## Mg4Te3Se in P-4m2, No. 115
ML-r2SCAN+rVV10 and r2SCAN results
hydrostatic charge coefficient dh (absolute value): 0.0 pC/N

## Sr2NiRh4P3 in P-4m2, No. 115
ML-r2SCAN results
imaginary part of the dielectric constant due to interband transitions at 2 eV: 16